Estimates for ideal, clean interfaces

P42/mnm Bi2MgO6(110) on a Pbam Ca2SnO4(101) substrate by surrogate r2SCAN+rVV10 → work of separation 1.66 J/m²